the barium yttrium molybdenum oxide Ba3Y2MoO9 [P-3m1] was studied in ML-r2SCAN, where its hole-polaron binding energy Eb equals 286 meV.
ordered RhGa0.25In0.75 [R3] was studied in ML-r2SCAN, where its average speed of sound equals 2.60 km/s.
Within ML-r2SCAN, TiGe [P213] is found to have a Debye temperature (ΘD) of 429 K.
amorphous Al30.1Pb5.2Ti4.8O59.9 was studied in ML-r²SCAN with HSE06's shift (remark: a learned potential made the glass; this method failed a lab check), where its refractive index (633 nm) equals 1.874.